Calculated results with some random noise added

1. monoclinic HfO2, Mg on Hf's site next to Ti on Hf's site: approximate HSE06 binding energy (positive if they attract) (Mg_Hf(-2) + Ti_Hf(0) → Mg_Hf–Ti_Hf(-2)) 0.3 eV